Values estimated by a neural network for materials that may not exist (not calculations)

We ran ML-HSE06 on Li_Se in chalcopyrite GaLiSe2 (remark: further charges may be stable) and found that its (0/-) thermodynamic transition level above the valence band edge is 2.34 eV.

When V_S in ZrAg2S3 in Cc, no. 9 (under the most favorable growth conditions for the defect) is calculated with ML-r²SCAN+rVV10 with HSE06 band edges (remark: further charges may be stable), the defect formation enthalpy with the Fermi energy at midgap is 1.91 eV.

We ran ML-r2SCAN on Ni6Ca2SiB in R-3m, no. 166 and found that its shear modulus G is 54 GPa.

We ran ML-r2SCAN on Zn2Y in Imma, no. 74 and found that its electron-phonon resistivity at 300 K is 35.3 uOhm cm.

We ran ML-HSE06 on the BaScO5As (110) surface in C2/c, no. 15 (from the bulk band edges) and found that its ionisation energy is 7.53 eV.

We ran ML-r2SCAN on Ru3Ti/a-HfO2 (remark: a learned potential made the glass; this method failed a lab check) and found that its gate electrode EWF is 4.16 eV.

When CoAg6F12 in P-1, no. 2 is calculated with ML-r²SCAN+U, the ħω_p is 0.58 eV.

When Tl in contact with AlGaN2(0001) is calculated with ML-r²SCAN with HSE06 band edges (remark: this method failed a lab check), the Schottky barrier height for electrons is 1.19 eV.

When FeTlTe2 in C2/c, no. 15 is calculated with ML-r2SCAN, the K0 is 17.5 GPa.

We ran ML-r2SCAN on the MgZr (100) surface in Fd-3m, no. 227 and found that its electron work function is 3.45 eV.

When MgSc3Ni4BiSb4 in Pmm2 is calculated with ML-r²SCAN+rVV10, the predicted Eg is 0.07 eV.

We ran ML-r²SCAN+rVV10 with HSE06 band edges on a cubic NdZn(110)/orthorhombic PbBr2(100) stack (remark: this method failed a lab check; 4f levels left out) and found that its Schottky barrier height for electrons is 0.72 eV.

We ran ML-r2SCAN on the AuSb (210) surface in Pnma, no. 62 and found that its electron work function is 4.56 eV.

We ran ML-HSE06 on the Na2SrGeF8 (001) surface in P2/m, no. 10 (from the bulk band edges) and found that its ionisation energy is 8.67 eV.

When WLaBaNaO6 in Pnnn, no. 48 is calculated with ML-PBE0, the predicted Eg is 5.39 eV.

We ran ML-HSE06 with spin–orbit coupling on In0.5625Al0.4375As/Al0.9375Ga0.0625As0.4375Sb0.5625 on In0.875Ga0.125P(001) (remark: this method failed a lab check) and found that its conduction band offset (Al0.9375Ga0.0625As0.4375Sb0.5625 relative to In0.5625Al0.4375As) is 0.42 eV.

When LuIn7O12 in R-3 is calculated with ML-HSE06, the predicted Eg is 2.94 eV.

When a rhombohedral Sb(0001)/monoclinic Ba2ZnO3(001) stack is calculated with ML-r²SCAN+rVV10 with HSE06 band edges (remark: this method failed a lab check), the Schottky barrier height for electrons is 1.85 eV.

We ran ML-HSE06 with spin–orbit coupling on GaAs/AlSb0.375As0.625, pseudomorphic on Ge(001) (remark: this method failed a lab check) and found that its valence band offset (GaAs relative to AlAs0.625Sb0.375) is -0.10 eV.

When the V3I6F (021) surface in Cmce, no. 64 is calculated with ML-r²SCAN+rVV10, the γ_surf is 0.17 J/m^2.

When RbBa3(CN2)(N3)F4 in P21212 is calculated with ML-r²SCAN+rVV10, the K0 is 48.1 GPa.

When BaSrZnTe3 in Pnma is calculated with ML-r2SCAN, the predicted Eg is 1.74 eV.

We ran ML-r²SCAN+rVV10 on amorphous Hf0.78W0.13Bi0.09O2.085 (remark: a learned potential made the glass) and found that its mass per unit volume is 8.77 g/cm^3.

When the rhombohedral Bi2GeTe4(0001)/tetragonal AgTaF6(001) heterojunction is calculated with ML-r²SCAN+rVV10 with HSE06 band edges, the valence band offset (Bi2GeTe4 relative to AgTaF6) is 2.19 eV.